Machine-learning estimates for materials that may not exist:

Calculations on Ca2MgSO6 in #14 with ML-r2SCAN meta-GGA yield an electronic part of the relative permittivity at the r²SCAN level of 3.3.

With ML-HSE06 hybrid DFT, we obtain for Sr6YGa(NdO3)6 in #164 an electronic part of the relative permittivity (ε_el) of 3.6.

Calculations on C17H20ClN in #4 with ML-HSE06 hybrid DFT yield an electronic part of the relative permittivity (ε_el) of 2.7.

With ML-HSE06 hybrid DFT, we obtain for Tb2Mn(H2P2O7)2·2H2O in #2 an electronic part of the relative permittivity (ε_el) of 2.6.

With ML-r2SCAN and r2SCAN+rVV10, we obtain for HgCd3Se4 in I-42m an electronic part of the relative permittivity (ε_el) of 7.7.

Calculations on Sr3Ga2O6 in I4/mmm with ML-r2SCAN meta-GGA yield an electronic part of the relative permittivity at the r²SCAN level of 3.8.

With ML-r2SCAN meta-GGA, we obtain for the gold gallium zirconium oxide AuGaZrO4 in #157 an electronic part of the relative permittivity (ε_el) of 5.4.

Calculations on ZnGa4SiAg2Te10 in #42 with ML-r2SCAN meta-GGA yield an electronic part of the relative permittivity at the r²SCAN level of 10.

Calculations on Mn2SiO4 in Fddd with ML-HSE06 hybrid DFT yield an electronic part of the relative permittivity (ε_el) of 3.3.

Calculations on KLi2Tl3Te3O9 in #14 with ML-PBEsol+U yield an electronic part of the relative permittivity (ε_el) of 4.4.

With ML-HSE06 hybrid DFT, we obtain for the calcium tantalum oxide Ca2Ta2O7 in #63 an electronic part of the relative permittivity (ε_el) of 4.0.

With ML-r2SCAN and r2SCAN+rVV10, we obtain for Ca9P4S15 in #160 an electronic part of the relative permittivity (ε_el) of 4.9.

With ML-r2SCAN meta-GGA, we obtain for the magnesium tin oxide MgSnO3 in #148 an electronic part of the relative permittivity at the r²SCAN level of 3.6.

With ML-r2SCAN meta-GGA, we obtain for the palladium fluoride PdF4 in #43 an electronic part of the relative permittivity (ε_el) of 4.0.

Calculations on the titanium tin oxide Ti2SnO6 in #29 with ML-r2SCAN meta-GGA yield an electronic part of the relative permittivity (ε_el) of 5.6.

With ML-r2SCAN meta-GGA, we obtain for the magnesium gallium selenide Mg2Ga2Se5 in #164 an electronic part of the relative permittivity at the r²SCAN level of 6.2.

With ML-r2SCAN meta-GGA, we obtain for Na2Ba6Nb2O9(PO4)2 in #164 an electronic part of the relative permittivity at the r²SCAN level of 3.5.

Calculations on SrHfCr2S4Br2O13 in P212121 with ML-HSE06 hybrid DFT yield an electronic part of the relative permittivity (ε_el) of 3.1.

Calculations on Hf2TiO6 in P21/c with ML-r2SCAN meta-GGA yield an electronic part of the relative permittivity at the r²SCAN level of 5.1.

Calculations on CBYO5 in #152 with ML-r2SCAN meta-GGA yield an electronic part of the relative permittivity (ε_el) of 3.1.

Calculations on huntite-type NdCr3(BO3)4 with ML-HSE06, on the structure from r2SCAN+U yield an electronic part of the relative permittivity (ε_el) of 3.7.

Calculations on Rb2H7P3O9 in #2 with ML-r2SCAN meta-GGA yield an electronic part of the relative permittivity (ε_el) of 2.3.

With ML-HSE06 hybrid DFT, we obtain for BaO in P3m1 an electronic part of the relative permittivity (ε_el) of 3.6.

Calculations on CeTeO5 in #15 with ML-r2SCANh yield an electronic part of the relative permittivity (ε_el) of 4.6.

With ML-HSE06 hybrid DFT, we obtain for Ga3B2AsF12 in #42 an electronic part of the relative permittivity (ε_el) of 2.3.

With ML-HSE06 hybrid DFT, we obtain for Tl3Fe4CoO12 in I-4 an electronic part of the relative permittivity (ε_el) of 6.2.

Calculations on the sodium zinc indium sulfide Na2ZnIn2S5 in #8 with ML-r2SCAN meta-GGA yield an electronic part of the relative permittivity at the r²SCAN level of 4.7.

With ML-r2SCAN meta-GGA, we obtain for the barium zinc hafnium oxide BaZn2Hf2O7 in #139 an electronic part of the relative permittivity (ε_el) of 4.4.

Calculations on Ba2CrO3F in #129 with ML-HSE06 hybrid DFT yield an electronic part of the relative permittivity (ε_el) of 3.8.

Calculations on RbMgPO4 in #33 with ML-r2SCAN meta-GGA yield an electronic part of the relative permittivity (ε_el) of 2.3.

With ML-HSE06 hybrid DFT, we obtain for Rb3BAs2 in #15 an electronic part of the relative permittivity (ε_el) of 4.3.

Calculations on SrNiSi2O6 in #15 with ML-r2SCAN+U and HSE06 yield an electronic part of the relative permittivity (ε_el) of 3.0.